Estimates for ideal, clean interfaces

Al(111) deposited on Ta₂Si(112); estimated r²SCAN+rVV10 (remark: this method has passed no lab check, and failed one on pairs that react); ideal work of separation 3.01 J/m^2
cubic BeS(110) with a hexagonal WN(101̄0) overlayer; estimated r²SCAN+rVV10 (remark: this method failed a lab check: work of separation); ideal work of separation 0.36 J/m^2